Surrogate-model predictions

formula; system; functional; result
α-quartz SiO2; iron atom at an interstitial site beside a Mg_Si substitution; ML-estimated HSE06; defect-pair binding energy for Mg_Si(0) + Fe_i(+2) → Mg_Si–Fe_i(+2) 2.65 eV
polar orthorhombic HfO2; Fe on Hf's site next to Sc on Hf's site; ML-estimated HSE06; reaction energy gain for Fe_Hf(-2) + Sc_Hf(-1) → Fe_Hf–Sc_Hf(-3) -0.26 eV